| compound | space group | functional | bulk modulus −V(∂P/∂V) [GPa] |
|---|---|---|---|
| GaMg4NiPd2 | P-6m2, no. 187 | ML-r2SCAN | 83 |
| CaLa4Pd4 | I4/m, no. 87 | ML-r2SCAN | 45 |
| CoGaHf | P-62m, no. 189 | ML-r2SCAN | 156 |
| Ca2GeTe | Amm2, no. 38 | ML-r2SCAN | 42 |
| Hf4AlSi | I422 | ML-r2SCAN | 130 |
| Sc3Ni12Ge3B2P4 | P4/mmm | ML-r2SCAN | 179 |
| Hg3In12Sb9Zr40 | P2_1/m, no. 11 | ML-r2SCAN | 107 |
| Cd8Cu3Mg | P-3, no. 147 | ML-r2SCAN | 69 |
| Ag3CuSr2 | Cm, no. 8 | ML-r2SCAN | 46 |
| VGaMo3Pt2 | F222 | ML-r2SCAN | 244 |
| S6Tl2Zn3 | R3, no. 146 | ML-r2SCAN | 49 |
| La5Zn2Sn | I4/mcm | ML-r2SCAN | 41 |
| As3SeTe4Y8 | R-3m, no. 166 | ML-r2SCAN+rVV10 | 75 |
| NiYZr4 | I422, no. 97 | ML-r2SCAN | 88 |
| NTi3 | Pnma, no. 62 | ML-r2SCAN | 168 |
| Au6NNb10 | P-31m, no. 162 | ML-r2SCAN | 199 |